## CsTb5S8 (C2/m)
ML-r²SCAN+rVV10 and r²SCAN results
stabilisation energy of the hole polaron: 91 meV

## ordered Na0.5Li0.5SiAs6 (P31m)
ML-DFT-r2SCAN results
electron Fröhlich coupling constant: 0.341

## Mg2NiPt (Pmma)
ML-DFT-r2SCAN results
Debye temperature TD: 328 K

## Cr5Zn3 (P6_3/mcm)
ML-DFT-r2SCAN results
C33: 201 GPa

## CdCaMn2O6 (P-1)
ML-r²SCAN+U results
magnetic energy difference ΔE = E_other − EFM (lowest-energy other order): -5 meV per magnetic atom

## Rb4TlF5 (Immm)
ML-DFT-HSE06 results
predicted minimum vertical band gap in the presence of SOC: 5.11 eV

## Hf(10-11) contact to Y2O3(110)
ML-r²SCAN+rVV10 with HSE06 band edges results
remark: this method failed a lab check
Schottky barrier Φp: 4.70 eV

## KTlSe (Pnma)
ML-r²SCAN+rVV10 results
highest long-wavelength LO phonon frequency ωLO: 162 cm⁻¹